Estimates for ideal, clean interfaces

## Ti5Se4(100) on top of NdAlO3(0001)
estimated r2SCAN+rVV10 results
remark: this method failed a lab check: work of separation
work of separation: 1.22 J/m2

## AgBr(100) on top of RbN3(001)
estimated r2SCAN+rVV10 results
work of separation: 0.23 J/m2

## PdGa(100) on top of Ti5Si4(001)
estimated r2SCAN+rVV10 results
work of separation: 3.09 J/m2

## In(101) on top of Ac(111)
estimated r2SCAN+rVV10 results
work of separation: 1.83 J/m2